Predictions of a model fitted to DFT for real and hypothetical materials (not first-principles results):

Calculations on Sr in Ag at 700 K with ML-DFT-r2SCAN yield a free energy of grain boundary segregation of -0.87 eV.
With ML-r2SCAN+rVV10, we obtain for Ag2SnSbTe4 in I4/mmm an estimated band-gap energy of 0.00 eV.
With ML-DFT-r2SCAN, we obtain for monoclinic sodium beryllium fluoride (Na<sub>2</sub>BeF<sub>4</sub>) in No. 14 an electron effective mass of 0.61 m_e.
With ML-r2SCAN+rVV10, we obtain for a hexagonal PtSn(10-11)/rhombohedral In<sub>6</sub>WO<sub>12</sub>(11-20) junction (remark: this method failed a lab check) a separation work of 1.46 J m⁻².
With ML-r2SCAN+rVV10 with HSE06 band edges, we obtain for an interstitial H atom (H<sub>i</sub>) in tetragonal copper tungsten sulfide (Cu<sub>2</sub>WS<sub>4</sub>) in No. 121 (in the growth that favours it most) (remark: further charges may be stable) a defect formation energy at mid-gap of 1.83 eV.
With ML-DFT-r2SCAN, we obtain for the (101) surface of Zr2MnSi2 in P4/mbm a specific surface energy of 2.02 J m⁻².
Calculations on Pb(001) bonded to LaPO<sub>4</sub>(010) with ML-r2SCAN+rVV10 with HSE06 band edges yield a Schottky barrier height for electrons of 3.39 eV.
With ML-DFT-r2SCAN, we obtain for the (10-12) surface of hexagonal bismuth tantalum sulfide (BiTa<sub>3</sub>S<sub>6</sub>) in No. 193 a specific surface energy of 0.85 J m⁻².
Calculations on the Ge–Mg exchange defect in tetragonal B<sub>2</sub>GeMg<sub>2</sub>Os<sub>5</sub> in No. 127 (charge: 0) with ML-DFT-r2SCAN yield a formation energy of a close antisite pair of 1.85 eV.
Calculations on rhombohedral Sb<sub>2</sub>Sc<sub>2</sub>Se<sub>3</sub>Te<sub>3</sub> in No. 160 with ML-HSE06 with spin-orbit coupling where it matters yield an electron effective mass of 0.65 m_e.
With ML-r2SCAN+rVV10 on a learned potential's paths, we obtain for P diffusion via vacancies in monoclinic Cu<sub>6</sub>P<sub>2</sub>S<sub>3</sub>Se<sub>5</sub> in No. 6 (ion charge: 2, path: the easiest) an activation energy for migration of 1.16 eV.
Calculations on In<sub>0.125</sub>Ga<sub>0.875</sub>As/In<sub>0.4375</sub>Al<sub>0.5625</sub>Sb on a (001) In<sub>0.43</sub>Ga<sub>0.57</sub>As substrate with ML-HSE06 + spin-orbit coupling (remark: this method failed a lab check) yield a conduction band offset ΔE<sub>c</sub> (positive if lower in In<sub>0.125</sub>Ga<sub>0.875</sub>As) of 0.61 eV.
With ML-r2SCAN+rVV10, we obtain for the (001) surface of Na2ZrSnS4 in P2/m a work function φ of 2.71 eV.
Calculations on amorphous Fe50Hf43Ta7 oxide with ML-r2SCAN with HSE06's shift (remark: a learned potential made the glass; this method failed a lab check) yield an estimated band gap energy by the Tauc method of 4.21 eV.
Calculations on the (102) surface of tetragonal yttrium indium copper sulfide (Y<sub>4</sub>InCu<sub>3</sub>S<sub>6</sub>) in No. 123 with ML-DFT-r2SCAN yield an OH adsorption energy (r2SCAN) of -1.26 eV.
With ML-r2SCAN+rVV10 with HSE06 band edges, we obtain for Na(110) bonded to PbO(001) a Schottky barrier height for electrons of 0.15 eV.
Calculations on an orthorhombic Nb<sub>3</sub>B<sub>4</sub>(001) contact to orthorhombic SrHfO<sub>3</sub>(001), coincidence cell 3 with ML-r2SCAN+rVV10 with HSE06 band edges (remark: this method failed a lab check) yield a Schottky barrier height for electrons of 1.52 eV.
Calculations on orthorhombic BaPd<sub>2</sub>Zn<sub>3</sub> intermetallic in No. 63 with ML-r2SCAN+rVV10 yield an estimated band-gap energy of 0.00 eV.
With an ML model of a dielectric-dependent hybrid + spin-orbit coupling, we obtain for Sr<sub>0.5</sub>Ca<sub>0.5</sub>SnO<sub>3</sub>/NaNbO<sub>3</sub> on a (001) LaAl<sub>0.25</sub>Sc<sub>0.75</sub>O<sub>3</sub> substrate (remark: this method failed a lab check) a valence band offset ΔE<sub>v</sub> (positive if lower in NaNbO<sub>3</sub>) of -0.73 eV.
With ML-r2SCAN+U, we obtain for the (111) surface of monoclinic potassium iron protactinium oxide (KFePaO<sub>5</sub>) in No. 15 a VBM depth below vacuum of 5.57 eV.
Calculations on the neutral Nb vacancy (V<sub>Nb</sub>) in C40 Ge<sub>2</sub>Nb (Nb-rich) with ML-DFT-r2SCAN yield a ΔE<sub>f</sub> of 2.80 eV.
With an ML model of the study of a defect (r2SCAN, against HSE06's band edges), we obtain for Ge at the P position (Ge<sub>P</sub>) in tetragonal MgP<sub>4</sub>Si<sub>2</sub>Zn in No. 82 (remark: further charges may be stable) a defect formation energy at mid-gap under the most favorable growth conditions of 1.40 eV.
With ML-r2SCAN+rVV10, we obtain for KSnAl2P2 in P3m1 a bulk modulus of 49.2 GPa.
Calculations on Sn3La on amorphous HfO2 with 7 O/nm² between them with ML-DFT-r2SCAN (remark: a learned potential made the glass) yield a work per unit area to separate the interface without relaxation of 3.19 J m⁻².